{"formula": "LuCo2O2", "sg": "I4/mmm", "xc": "ML-r²SCAN+rVV10", "shear modulus [GPa]": 61}
{"formula": "BaV5Mg4", "sg": "P4/mmm", "xc": "ML-r2SCAN meta-GGA", "shear modulus [GPa]": 28.2}
{"formula": "Cs8AuI3Br4", "sg": "R-3m", "xc": "ML-r²SCAN+rVV10", "shear modulus [GPa]": 5.5}
{"formula": "BiTiSbO6", "sg": "P42nm", "xc": "ML-r2SCAN meta-GGA", "shear modulus [GPa]": 77}
{"formula": "V4XeF22", "sg": "Pmmn", "xc": "ML-r²SCAN+rVV10", "shear modulus [GPa]": 8.7}
{"formula": "Co8Au6Pd3Cu11", "sg": "P4/mmm", "xc": "ML-r2SCAN meta-GGA", "shear modulus [GPa]": 50}
{"formula": "Zr16Co3Ni2B", "sg": "P-4", "xc": "ML-r2SCAN meta-GGA", "shear modulus [GPa]": 31.2}
{"formula": "Co3Ge5", "sg": "P-62m", "xc": "ML-r2SCAN meta-GGA", "shear modulus [GPa]": 79}
{"formula": "ZrTlSn2IBr6", "sg": "Cc", "xc": "ML-r²SCAN+D4", "shear modulus [GPa]": 5.4}
{"formula": "La2B3C2", "sg": "P2/m", "xc": "ML-r2SCAN meta-GGA", "shear modulus [GPa]": 60}
{"formula": "NbZnGePd4F", "sg": "I-4m2", "xc": "ML-r2SCAN meta-GGA", "shear modulus [GPa]": 36.0}
{"formula": "UCo7Ge7As9", "sg": "R3", "xc": "ML-r2SCAN meta-GGA", "shear modulus [GPa]": 96}